# Machine-learning estimates for real and hypothetical materials (not simulated directly)

We ran ML-r²SCAN+rVV10 on trigonal TiSe$_{2}$(0001) deposited on antiferroelectric PbZrO$_{3}$(001) (remark: this method failed a lab check) and found that its W$_{sep}$ is 0.5 J/m2.
When F-43m ZnSe(100) on I-4 Ti3Ge(110) is calculated with ML-r²SCAN+rVV10 (remark: this method failed a lab check), the W$_{sep}$ is 2.2 J/m2.
When hexagonal WC(10$\bar{1}$0) deposited on hexagonal La(0001) is calculated with ML-r²SCAN+rVV10 (remark: this method failed a lab check), the W$_{sep}$ is 3.7 J/m2.
We ran ML-r²SCAN+rVV10 on monoclinic La$_{2}$SiO$_{5}$(010) deposited on cubic Si(111) (remark: this method failed a lab check) and found that its W$_{sep}$ is 1.4 J/m2.
When I4/mcm V5Si3(100) on P6/mmm ZrB2(10-11) is calculated with ML-r²SCAN+rVV10 (remark: this method failed a lab check), the W$_{sep}$ is 4.0 J/m2.
When orthorhombic Bi$_{2}$S$_{3}$(100) deposited on rhombohedral AlF$_{3}$(10$\bar{1}$4) is calculated with ML-r²SCAN+rVV10 (remark: this method failed a lab check), the W$_{sep}$ is 0.4 J/m2.
We ran ML-r²SCAN+rVV10 on MgCu2-type YPt$_{2}$(100) deposited on antifluorite Rh$_{2}$P(100) (remark: this method failed a lab check) and found that its W$_{sep}$ is 3.9 J/m2.
We ran ML-r²SCAN+rVV10 on orthorhombic Hf$_{3}$AlN(001) deposited on pyrochlore-type La$_{2}$Zr$_{2}$O$_{7}$(110) (remark: this method failed a lab check) and found that its W$_{sep}$ is 1.3 J/m2.
We ran ML-r²SCAN+rVV10 on R-3m Bi(01-12) on R-3c InF3(01-12) (remark: this method failed a lab check) and found that its W$_{sep}$ is 0.4 J/m2.
When I4/mmm Sr2TiO4(001) on Fddd InOF(101) is calculated with ML-r²SCAN+rVV10 (remark: this method failed a lab check), the W$_{sep}$ is 1.1 J/m2.
We ran ML-r²SCAN+rVV10 on Fd-3m MgAl2O4(110) on Fddd BaAu2P4(001) (remark: this method failed a lab check) and found that its W$_{sep}$ is 1.1 J/m2.
We ran ML-r²SCAN+rVV10 on Pbcn Mo2C(010) on P21/c Pd7Se2(100) (remark: this method failed a lab check) and found that its W$_{sep}$ is 3.8 J/m2.